Machine-learning estimates, not calculations

formula & symmetry & system & functional & result \\
\hline
bulk 2H-WSe2 & - & Ti on the W sublattice immediately neighbouring the B-on-W substitution & ML-estimated HSE06 & pair binding energy (B_W(-1) + Ti_W(-2) → B_W–Ti_W(-3)) -0.56 eV \\
diamond & - & missing C atom paired with interstitial Ni & surrogate HSE06 & reaction energy gain for v_C(0) + Ni_i(+1) → v_C–Ni_i(+1) 4.95 eV \\
alpha-GaN & - & In in place of one Ga atom next to Sn at a Ga site & estimated HSE06 & Fermi-level-dependent binding energy at the conduction band's bottom -0.02 eV \\
wurtzite AlN & - & zirconium atom occupying an aluminum site paired with a cobalt atom at an interstitial site & ML-estimated HSE06 & binding energy for Zr_Al(0) + Co_i(+1) → Zr_Al–Co_i(+1) 0.63 eV \\
crystalline InGaZnO4, with Ga and Zn ordered in rows & - & Sr substituting for Ga with Sc at a site normally held by Zn as its nearest neighbour & estimated HSE06 & binding energy of the pair in charge state +2 -0.1 eV \\
CuAu-I ordered InGaAs2 & P-4m2 & Ca in place of one In atom paired with a Ca atom occupying an In site, an ordered alloy & surrogate HSE06 & binding energy of the -2 complex -0.37 eV \\
β-Si3N4 & - & nearest-neighbour configuration of one Zr atom in place of a host Si atom and the Ti-on-Si substitution & estimated HSE06 & binding energy at E_F = the conduction band's bottom -0.77 eV \\
monoclinic ZrO2 & - & F replacing an O atom next to interstitial Cr & estimated HSE06 & binding energy with the Fermi level at the conduction band's bottom 0.54 eV \\
zinc-blende GaAs & F-43m & Na substituting for Ga adjacent to the Si_As substitutional defect & ML-HSE06 & binding energy for all-neutral constituents 0.64 eV \\
zinc-blende BAs & - & Nb at a site normally held by B with one Ga atom in place of a host B atom as its nearest neighbour & ML-predicted HSE06 & binding energy (positive if they attract) (Ga_B(0) + Nb_B(+2) → Ga_B–Nb_B(+2)) 0.02 eV \\
zinc-blende CdTe & - & carbon in place of one cadmium atom beside arsenic on the tellurium site & estimated HSE06 & defect-pair binding energy for As_Te(-1) + C_Cd(+2) → As_Te–C_Cd(+1) 1.01 eV \\
m-HfO2 & - & aluminum atom occupying a hafnium site next to a Cu_i interstitial & surrogate HSE06 & binding energy with pair and constituents neutral 5.22 eV \\
quartz (SiO2) & P3221 & first-neighbour pair formed by the C-on-O substitution and the Br-on-O substitution & surrogate HSE06 & stabilization energy of the pair in Br_O(+1) + C_O(-2) → Br_O–C_O(-1) 3.86 eV \\
zinc-blende AlAs & - & Ca in place of one Al atom paired with a W_Al substitution & ML-predicted HSE06 & binding energy (positive if they attract) (Ca_Al(-1) + W_Al(+2) → Ca_Al–W_Al(+1)) 0.79 eV \\
hexagonal La2O3 & P-3m1 & Te on O's site next to interstitial Cr & ML-estimated HSE06 & fixed-charge binding energy (q = -1) 0.66 eV \\
sinoite (Si2N2O) & - & O at a site normally held by N and the Li-on-Si substitution side by side & surrogate HSE06 & complex binding energy with E_F at the valence band's top 1.09 eV \\